Surrogate-model predictions

Formula; Method; Interfacial work of separation [J m⁻²]
cubic TlCl (100) on a hexagonal GaN (10-10) substrate; ML-estimated r²SCAN+rVV10; 0.47